Approximate values from a learned model for materials that may not exist (not simulated directly):

ML-r2SCAN+rVV10 with HSE06 band edges predicts that the rhombohedral ZnSnF₆(112̄0)/orthorhombic BeO₂H₂(001) interface has a band offset VBM(ZnSnF₆) − VBM(BeO₂H₂) of -1.64 eV.
ML-r2SCAN predicts that a-Al₂O₃ covered by largely disordered Ca₃Ni, with 7 O/nm² at the interface (remark: a learned potential made the glass) has a work of separation W_sep without relaxation of 2.48 J/m^2.
ML-HSE06 gives the (3 1 0) surface of KOH [I4/m] (from the bulk band edges) an ionization energy of 5.10 eV.
ML-r2SCAN predicts that Ba₁₅Ge₉Bi₂F₁₁ [P3̄] has an estimated bandgap energy of 0.00 eV.